Surrogate-model predictions

compound, space group, case, method, binding energy (positive if they attract) (Fermi level at mid-gap) [eV]
2H-MoS2, P63/mmc, Nb on Mo's site next to interstitial F, ML-HSE06, -0.34